Estimates, from a fitted model

# ML-estimated bulk modulus [GPa]; ML-estimated Debye temperature [K]
Pd₃.₄₉Au₀.₅₁ is 190 262
hexagonal ordered GeTe₀.₂₅S₀.₇₅ (space group P6₃mc) is 37.1 230
LaHO2 is 78 341
CaH₉Re is 29.4 371
Tl4Cr3I13O36 is 35.1 224